Estimated by a model fitted to DFT

compound  functional  work of separation per unit area [J/m^2]
Ta2C (10-10) [P-3m1] on LiPd (10-10) [P-6m2]  ML-r2SCAN+rVV10  4.24